compound & symmetry & method & maximum plasma energy ħω_p [eV] \\
\hline
Sr2PdMg3 & R-3m & ML-r²SCAN & 4.6 \\